Estimated by a model fitted to DFT

Q: What does ML-estimated DFT-r2SCAN give for Sb diffusing interstitially in bulk 2H-tungsten disulphide (singly positive)?
A: The migration barrier is 1.01 eV.

Task: estimate the surrogate DFT-HSE06 result for Ga on Al's site next to Nb on Al's site in wurtzite AlN in P63mc (remark: shallow levels aren't counted).
Answer: transition level above valence band (-1/-2) 5.56 eV